Machine-learning estimates, not calculations

According to estimated hybrid DFT (HSE06), a pair made of Na in an interstitial position and O in an interstitial position in Si has a binding energy (positive if they attract) (Na_i(+1) + O_i(0) → Na_i–O_i(+1)) of 0.35 eV.
According to ML-predicted hybrid DFT (HSE06), a pair made of the Hf vacancy and Mn in an interstitial position in monoclinic HfO2 (#14) has a binding energy (positive if they attract) (v_Hf(0) + Mn_i(+3) → v_Hf–Mn_i(+3)) of 4.37 eV.
According to estimated hybrid DFT (HSE06), Nb on Mo's site next to Re on Mo's site in 2H-MoS2 (P63/mmc) has a binding energy (positive if they attract) (between neutral defects) of 1.35 eV.
According to ML-estimated hybrid DFT (HSE06), a pair made of Al on a lattice site and F in an interstitial position in diamond (C) has a binding energy (positive if they attract) (Fermi level at the valence band's top) of 2.94 eV.
According to ML-predicted hybrid DFT (HSE06), a vacancy of Zr next to interstitial Cr in HfZrO4 (Pc) (an ordered alloy) has a binding energy (positive if they attract) (Fermi level at mid-gap) of 4.24 eV.
According to surrogate hybrid DFT (HSE06), Fe on Al's site next to Li on Al's site in alpha-Al2O3 (R-3c) has a binding energy (positive if they attract) (between neutral defects) of 1.25 eV.
According to ML-hybrid DFT (HSE06), a pair made of a Mn-for-Al substitution and a Si-for-Al substitution in AlN has a binding energy (positive if they attract) (Fermi level at the valence band's top) of -1.09 eV.
At the ML-estimated hybrid DFT (HSE06) level, a pair made of a Mg-for-Ca substitution and Cu in an interstitial position in cubic CaF2 (#225) shows a binding energy (positive if they attract) (Fermi level at mid-gap) of 0.46 eV.
According to estimated hybrid DFT (HSE06), a pair made of a Mo-for-In substitution and a Ti-for-In substitution in bixbyite In2O3 has a binding energy (positive if they attract) (Mo_In(+3) + Ti_In(+1) → Mo_In–Ti_In(+4)) of -0.76 eV.
At the estimated hybrid DFT (HSE06) level, Mo on Ge's site next to a vacancy of Ge in α-quartz GeO2 (P3121) shows a binding energy (positive if they attract) (between neutral defects) of 2.9 eV.
According to surrogate hybrid DFT (HSE06), a pair made of a F-for-Te substitution and a Na-for-Cd substitution in CdTe has a binding energy (positive if they attract) (between neutral defects) of 2.55 eV.
According to surrogate hybrid DFT (HSE06), a pair made of a C-for-O substitution and a F-for-O substitution in hexagonal La2O3 (#164) has a binding energy (positive if they attract) (C_O(-2) + F_O(-1) → C_O–F_O(-3)) of 0.15 eV.
At the estimated hybrid DFT (HSE06) level, a pair made of a Si-for-Ti substitution and Na in an interstitial position in anatase (TiO2) shows a binding energy (positive if they attract) (Fermi level at the host's own trapped hole's level) of 0.08 eV.
According to estimated hybrid DFT (HSE06), a pair made of a Hf-for-Ga substitution and a Mo-for-Ga substitution in GaN has a binding energy (positive if they attract) (Hf_Ga(+1) + Mo_Ga(+2) → Hf_Ga–Mo_Ga(+3)) of -0.78 eV.
At the estimated hybrid DFT (HSE06) level, a pair made of the O vacancy and F in an interstitial position in ZnO shows a binding energy (positive if they attract) (v_O(0) + F_i(-1) → v_O–F_i(-1)) of 0.65 eV.
At the ML-estimated hybrid DFT (HSE06) level, a pair made of a C-for-S substitution and a F-for-S substitution in tungstenite (WS2) (#194) shows a binding energy (positive if they attract) (between neutral defects) of 0.96 eV.